Surrogate-model predictions

Task: estimate the ML-estimated r²SCAN+rVV10 result for the BaMoO₃(100)/LiGa(100) interface.
Answer: work of separation 1.69 J/m²

Q: What does ML-estimated r²SCAN+rVV10 give for the IrO₂(110)/AgLaOS(001) interface (remark: this method failed a lab check: work of separation)?
A: The work of separation is 1.16 J/m².

Q: What does ML-estimated r²SCAN+rVV10 give for the Ge(111)/MgO(100) interface?
A: The work of separation is 0.54 J/m².

Q: What does ML-estimated r²SCAN+rVV10 give for the PtSi(011)/TaRu(110) interface?
A: The work of separation is 3.77 J/m².

Q: What does ML-estimated r²SCAN+rVV10 give for the Ta₃B₂(110)/Ni₃C(101̄4) interface?
A: The work of separation is 5.2 J/m².

Task: estimate the ML-estimated r²SCAN+rVV10 result for the CoGe₂(201)/AuSn(0001) interface.
Answer: work of separation 1.94 J/m²

Q: What does ML-estimated r²SCAN+rVV10 give for the bcc W(100)/Hf(101̄1) interface?
A: The work of separation is 5.65 J/m².

Q: What does ML-estimated r²SCAN+rVV10 give for the TiSi₂(010) (C49 structure)–Cu(111) interface (remark: this method has passed no lab check, and failed one on pairs that react)?
A: The work of separation is 3.13 J/m².

Task: estimate the ML-estimated r²SCAN+rVV10 result for the RuS₂(100)/K₂Se₃(010) interface.
Answer: work of separation 0.87 J/m²

Task: estimate the ML-estimated r²SCAN+rVV10 result for the TmIn₃(110)/RbO(011) interface (remark: this method failed a lab check: work of separation).
Answer: work of separation 0.69 J/m²

Task: estimate the ML-estimated r²SCAN+rVV10 result for the Hf₂Ge(101)/BaZnO₂(101̄0) interface (remark: this method failed a lab check: work of separation).
Answer: work of separation 2.67 J/m²

Task: estimate the ML-estimated r²SCAN+rVV10 result for R-3m SmSI(0001) on I41/a SrZnF4(001).
Answer: work of separation 0.28 J/m²

Q: What does ML-estimated r²SCAN+rVV10 give for I4/mmm NbPd3(112) on R-3m Al4C3(0001) (remark: this method failed a lab check: work of separation)?
A: The work of separation is 1.98 J/m².

Task: estimate the ML-estimated r²SCAN+rVV10 result for the YCo₅(112̄1)/Ti(101̄0) interface.
Answer: work of separation 4.61 J/m²

Q: What does ML-estimated r²SCAN+rVV10 give for Fm-3m Co2FeAl(110) on I-42d CuGaSe2(110) (remark: this method failed a lab check: work of separation)?
A: The work of separation is 1.79 J/m².

Q: What does ML-estimated r²SCAN+rVV10 give for the ZrTe(101̄0)/tetragonal PbTiO₃(210) interface (remark: this method failed a lab check: work of separation)?
A: The work of separation is 0.64 J/m².